{"compound": "Au₂₄Ag₁₅Cu₅Al₄", "space_group": "Cmmm, no. 65", "method": "ML-DFT (r2SCAN)", "bulk modulus B0 [GPa]": 133}
{"compound": "CuYSe₂", "space_group": "C2/m, no. 12", "system": "hydrogen interstitial defect, growth conditions giving the lowest defect formation energy", "method": "ML-r2SCAN with HSE06 band edges", "remark": "further charges may be stable", "formation energy with the Fermi level at midgap [eV]": 1.85}